Surrogate-model predictions

Q: What does surrogate HSE06 give for Si on Hf's site next to interstitial Co in polar orthorhombic HfO2?
A: The binding energy (positive if they attract) (Fermi level at mid-gap) is 1.07 eV.

Task: estimate the ML-estimated HSE06 result for an As atom occupying a Zr site next to In substituting for Zr in monoclinic ZrO2.
Answer: reaction energy gain for As_Zr(+1) + In_Zr(-1) → As_Zr–In_Zr(0) 0.42 eV

Q: What does estimated HSE06 give for mobile interstitial Zr in charge state +4 in SiO2 (P3221) (α-quartz)?
A: The migration barrier is 1.05 eV.

Task: estimate the ML-estimated HSE06 result for a complex of the Ca-on-Ga substitution and Sc substituting for Ga at nearest-neighbour separation in hexagonal GaN (remark: shallow levels aren't counted).
Answer: energy of the +1/0 transition above the valence band top 0.07 eV

Task: estimate the estimated HSE06 result for Ta in place of one Zn atom beside a Re atom occupying a Zn site in zinc-blende ZnSe (F-43m).
Answer: binding energy (positive if they attract) (Re_Zn(0) + Ta_Zn(+1) → Re_Zn–Ta_Zn(+1)) 0.27 eV

Q: What does ML-estimated HSE06 give for a Na atom at an interstitial site beside a Cu interstitial in c-Si (remark: shallow levels aren't counted)?
A: The position of the +2/+1 level above the VBM is 0.63 eV.

Task: estimate the surrogate HSE06 result for K at an interstitial site as a nearest neighbour of a vacancy left by a missing Si atom in 4H-SiC.
Answer: binding energy of the -2 complex 3.38 eV

Q: What does surrogate HSE06 give for aluminum substituting for gallium next to oxygen at an indium site in crystalline InGaZnO4, with Ga and Zn ordered in rows (remark: shallow levels aren't counted)?
A: The position of the 0/-1 level above the VBM is 2.27 eV.

Q: What does estimated HSE06 give for Be on C's site next to interstitial Li in diamond (C)?
A: The binding energy (positive if they attract) (Be_C(0) + Li_i(+1) → Be_C–Li_i(+1)) is 2.17 eV.

Q: What does ML-HSE06 give for a complex of F at a site normally held by O and a single Na interstitial at nearest-neighbour separation in periclase (MgO)?
A: The reaction energy gain for F_O(+1) + Na_i(+1) → F_O–Na_i(+2) is -0.45 eV.

Task: estimate the ML-predicted HSE06 result for the Cl_i-Mn_i pair in bulk 2H-MoS2 (remark: shallow levels aren't counted).
Answer: thermodynamic charge transition level (+2/+1) from the valence band 0.45 eV

Q: What does surrogate r2SCAN give for interstitial As atoms carrying total charge +2 in zinc-blende ZnTe?
A: The energy barrier for diffusion (excluding formation) is 0.61 eV.

Q: What does estimated HSE06 give for C on B's site next to K on B's site in bulk hexagonal BN?
A: The binding energy (positive if they attract) (between neutral defects) is 3.78 eV.

Task: estimate the estimated r2SCAN result for the +2 state of Se on interstitial sites in Y2O3 (Ia-3) (bixbyite).
Answer: activation energy for migration 1.56 eV

Q: What does ML-HSE06 give for an As_Zn substitution paired with a phosphorus atom occupying an oxygen site in wurtzite ZnO?
A: The binding energy of the pair in charge state +3 is 1.05 eV.

Q: What does ML-HSE06 give for a single K atom replacing Zr as a nearest neighbour of W substituting for Hf in Hf0.5Zr0.5O2 in hafnia's polar orthorhombic form, with Hf and Zr in alternate (001) planes?
A: The binding energy (positive if they attract) (K_Zr(-3) + W_Hf(0) → K_Zr–W_Hf(-3)) is 0.25 eV.

Q: What does ML-predicted r2SCAN give for mobile interstitial P with charge +1 in La2O3 (hexagonal)?
A: The migration barrier is 1.2 eV.

Q: What does ML-HSE06 give for a vacancy of O next to interstitial Co in alpha-Al2O3 (R-3c) (remark: shallow levels aren't counted)?
A: The E(+1/0) − E_VBM is 6.19 eV.

Q: What does surrogate r2SCAN give for Fe_i with charge 0 in TiO2 (I41/amd) (anatase)?
A: The hopping barrier for long-range diffusion is 0.81 eV.

Q: What does ML-predicted r2SCAN give for Br_int, q = -1 in CaF2 (Fm-3m) (fluorite-type)?
A: The migration barrier is 0.91 eV.

Q: What does surrogate r2SCAN give for Cr migration by the interstitial mechanism in Y3Al5O12 (Ia-3d) (garnet, charge +3)?
A: The rate-limiting migration barrier is 1.08 eV.

Q: What does ML-DFT-HSE06 give for interstitial vanadium (V, which isn't a vacancy) next to interstitial vanadium (V, which isn't a vacancy) in beta-Si3N4 (P63/m)?
A: The pair binding energy (energy cost of separating the pair) for vanadium_i[2+] + vanadium_i[2+] -> (vanadium_i-vanadium_i)[4+] is -1.48 eV.

Q: What does ML-HSE06 give for N on O's site next to Ti on In's site in bixbyite In2O3 (remark: shallow levels aren't counted)?
A: The E(+2/0) − E_VBM is 1.52 eV.

Task: estimate the ML-predicted HSE06 result for C on Al's site next to Ca on Al's site in wurtzite AlN (P63mc).
Answer: complex binding energy for total charge -1 0.86 eV